| Compound | Space group | Method | Shear modulus [GPa] |
|---|---|---|---|
| Cu3La4Zn | Pmm2, No. 25 | ML-DFT-r2SCAN | 10.5 |
| Al3OsZr2 | R-3m, No. 166 | ML-DFT-r2SCAN | 97 |